# ML estimates for possibly hypothetical materials (not first-principles results)

When Ca₂Cu₂Bi [Immm, no. 71] is calculated with ML-r²SCAN, the imaginary part of the interband dielectric function at 0.75 eV is 9.7.